Approximate values from a learned model for known or invented materials (not calculations):

[ML-DFT (r2SCAN)] BiGdO6Te (C2/c): ionic permittivity = 19.1
[ML-r²SCAN+rVV10] Cd3Cl16Tl10 (I4/m), V(Cd) (q = 0), Cd-rich conditions: change of net moment = 0.04 μB
[ML-DFT (r2SCAN)] Au3Sb4Y3 (P1): distance to the next conduction band = 0.12 eV
[ML-hybrid DFT (HSE06)] disodium dimolybdate (Na2Mo2O7) (P-1), F(O) (remark: further charges may be stable): transition level below conduction band (+1/0) = 1.42 eV